# Properties predicted by machine learning for materials that may not exist (not first-principles results)

ML-HSE06 predicts that Ge on P's site in CdSbP [C2] (remark: further charges may be stable) has an ε(0/-1) − Ev of 0.00 eV. ML-HSE06 gives Sc_V in scandium vanadate [I4_1/a] (remark: further charges may be stable) an ε(0/-1) − Ev of 1.03 eV. ML-r2SCAN+rVV10 with HSE06 band edges predicts that interstitial Se in CdZnSe2 [I-42d] (remark: further charges may be stable) has an ε(0/-1) − Ev of 2.00 eV. ML-HSE06 gives N_O in Al6TeO12 [R-3] (remark: further charges may be stable) an ε(0/-1) − Ev of 2.61 eV. ML-HSE06 gives N_Te in ordered Mg0.5Zn0.5Te [I-42d] (remark: further charges may be stable) an ε(0/-1) − Ev of 0.16 eV. ML-r2SCAN+rVV10 with HSE06 band edges predicts that Cu vacancy in YCuSe2 [P3m1] (remark: further charges may be stable) has an ε(0/-1) − Ev of 0.01 eV. ML-r2SCAN gives Mg_Al in aluminum nitride [P6_3mc] (remark: further charges may be stable) an ε(0/-1) − Ev of 0.86 eV. ML-HSE06 predicts that O on As's site in CaGa2As2 [R-3m] (remark: further charges may be stable) has an ε(0/-1) − Ev of 0.00 eV. ML-HSE06 gives v_Zn in ZnIn2OS3 [P1] (remark: further charges may be stable) an ε(0/-1) − Ev of 1.12 eV. ML-HSE06 gives N_O in CaAu2O4 [I4_1/a] (remark: further charges may be stable) an ε(0/-1) − Ev of 2.58 eV. ML-r2SCAN with HSE06 band edges gives v_P in K2Sr3Li4AsP6 [C2/m] (remark: further charges may be stable) an ε(0/-1) − Ev of 0.73 eV. ML-HSE06 predicts that N_S in CuIn2PS2 [I-4m2] (remark: further charges may be stable) has an ε(0/-1) − Ev of 0.53 eV. ML-r2SCAN with HSE06 band edges predicts that Cu vacancy in CaCuSeF [P4/nmm] (remark: further charges may be stable) has an ε(0/-1) − Ev of 0.06 eV. ML-HSE06 gives P_Si in chalcopyrite CdSiSb2 (remark: further charges may be stable) an ε(0/-1) − Ev of 0.84 eV. ML-r2SCAN with HSE06 band edges predicts that N_S in CsRbSiSeS2 [P2_1] (remark: further charges may be stable) has an ε(0/-1) − Ev of 1.57 eV. ML-DD-RSH-CAM predicts that O_i in strontium dialuminate [C2/c] (remark: further charges may be stable) has an ε(0/-1) − Ev of 4.21 eV. ML-r2SCAN with HSE06 band edges gives Se_Al in BeAlSe2 [I-42d] (remark: further charges may be stable) an ε(0/-1) − Ev of 1.10 eV. ML-HSE06 gives Ni_Sr in strontium cyanamide [R-3m] (remark: further charges may be stable) an ε(0/-1) − Ev of 2.72 eV. ML-DD-RSH-CAM predicts that C_O in AuMgRuO4 [Pnma] (remark: further charges may be stable) has an ε(0/-1) − Ev of 1.14 eV. ML-DD-RSH-CAM predicts that Li_Sr in strontium stannate [Pnma] (remark: further charges may be stable) has an ε(0/-1) − Ev of 1.80 eV. ML-r2SCAN with HSE06 band edges predicts that v_N in ordered Ga0.75Al0.25N [Cm] (remark: further charges may be stable) has an ε(0/-1) − Ev of 3.48 eV. ML-r2SCAN with HSE06 band edges gives Br_Ge in Ga2Ge3O9 [P6_3/m] (remark: further charges may be stable) an ε(0/-1) − Ev of 2.89 eV. ML-HSE06 gives S vacancy in ZnPS [Pbcn] (remark: further charges may be stable) an ε(0/-1) − Ev of 1.68 eV. ML-DD-RSH-CAM predicts that Pu_S in plutonyl sulfate [P-1] (remark: further charges may be stable) has an ε(0/-1) − Ev of 3.68 eV.